ML estimates for materials that may not exist.

When Y(0001) on NaTaO₃(120) (orthorhombic perovskite structure) is calculated with ML-r²SCAN+rVV10 (remark: this method failed a lab check), the work of separation is 2.17 J/m2.
We ran ML-r²SCAN+rVV10 on CuPd(110) on Ni₂Si(210) (Co2Si structure) (remark: this method failed a lab check) and found that its work of separation is 3.66 J/m2.
When Zn(0001) on AlF₃(112̄0) (rhombohedral trifluoride structure) is calculated with ML-r²SCAN+rVV10 (remark: this method failed a lab check), the work of separation is 0.22 J/m2.
We ran ML-r²SCAN+rVV10 on W(110) on IrO₂(101) (rutile structure) (remark: this method failed a lab check) and found that its work of separation is 4.66 J/m2.
We ran ML-r²SCAN+rVV10 on Cu(001) on Zr-terminated SrZrO₃(010) (orthorhombic perovskite structure) (remark: this method failed a lab check) and found that its work of separation is 1.26 J/m2.
We ran ML-r²SCAN+rVV10 on Ag(001) on YSi(111) (CrB structure) (remark: this method failed a lab check) and found that its work of separation is 1.89 J/m2.
We ran ML-r²SCAN+rVV10 on Pb(001) on SiO₂(001) (α-cristobalite structure) (remark: this method failed a lab check) and found that its work of separation is 0.98 J/m2.
We ran ML-r²SCAN+rVV10 on Os(0001) on Al₂SiO₅(101) (andalusite structure) (remark: this method failed a lab check) and found that its work of separation is 0.99 J/m2.